Estimated by a model fitted to DFT

HfO2 (space group Pca21), F on O's site next to Lu on Hf's site by estimated HSE06 → binding energy (positive if they attract) (F_O(-1) + Lu_Hf(-1) → F_O–Lu_Hf(-2)) 0.22 eV